Rough figures, taken from calculations and perturbed at random.

The approximate r²SCAN+rVV10 functional places the work of separation for Cd(0001) on Sc2Si2O7(111) (thortveitite structure) (remark: this method failed a lab check: a work of adhesion's change between two substrates) at about 0.41 J/m².
Our approximate r2SCAN meta-GGA estimate of the binding energy (positive if they attract) (Si_La(+1) + O_i(0) → Si_La–O_i(+1)) for the oxygen–silicon complex (O_i–Si_La) in A-lanthana is about -0.28 eV.
The approximate HSE06 (VASP, on a learned potential's structure, coarse mesh) prediction for the segregation energy per defect of a Σ3(112) grain boundary in W with H at interstitial site 3 and substitutional P at the tight site is -0.56 eV.
The transition level above valence band (0/-2) that approximate r2SCAN meta-GGA assigns to the nitrogen–oxygen complex (N_i–O_N) in wurtzite aluminum nitride (remark: O_N–N_i(-2) has rearranged away from the named sites) is 2.9 eV.
Our approximate r²SCAN with hybrid band edges estimate of the electron barrier for the Si0.6Y0.4O1.8/3C-SiC interface (remark: a learned potential made the glass; this method failed its lab check) is about 3.00 eV.
Turning to the indium–chlorine complex (In_Cd–Cl_Te) in sphalerite-type cadmium telluride, the approximate HSE06 hybrid DFT binding energy (positive if they attract) (Fermi level at the valence band's top) amounts to -1.03 eV.
Approximate HSE06 hybrid DFT predicts the migration barrier (in all three dimensions) for phosphorus diffusing interstitially in rutile germania (charge state +3) to be about 3.2 eV.
